Estimates, from a fitted model

Answer: the room-temperature ML-estimated melting point of Tm$_{26}$Sb$_9$Ir$_8$ is 1500 kelvin.